Estimates, from a fitted model

# ML-estimated stiffness coefficient C11 [GPa]; ML-estimated Debye temperature θ_D [K]; ML-estimated Knoop hardness [GPa]; ML-estimated bulk modulus K [gigapascals]
CrCo0.94Fe0.06Ni [Fm-3m] is 247 475 1.92 188
Cu0.9Te0.1 is 158 279 3.97 112
Ho4Zr4Bi2O17 is 235 418 8.0 142
K2SeI6 is 19.2 113 0.62 14.0
HI4Rb3 is 21.8 109 0.252 11.6
Y0.8Tb0.2 is 70 211 0.51 39.7
Mo0.8V0.2 is 427 445 3.62 243
C0.99S0.01 is 985 1951 88 383
Ce0.95Nd0.05B6 is 468 671 30.4 173
Rb2AgBiI6 is 32.4 119 0.67 18.4
LaCu is 65 170 1.23 47.5
Li4Ga3P3O14 is 113 509 6.5 68
LaGa is 88 248 2.75 54
ZrSi0.3B1.7 [P6/mmm] is 475 783 20.9 208
EuFe2Si2 is 181 365 7.1 87
GeO1.84Te0.16 is 110 346 7.3 52
Ta2Cd3CoO9 is 235 377 7.3 166
EuTlSe2 is 69 160 1.25 42.0
Ti0.2Ca0.8 is 32.5 231 0.62 21.5
Sn0.97Na0.03O is 89 292 2.64 32.7
Hf3Si is 224 270 10.9 135
CaTlF3 is 94 263 1.58 49.3
TlZnF3 is 127 292 1.85 76
RuS1.4775O0.4925 is 381 510 16.8 197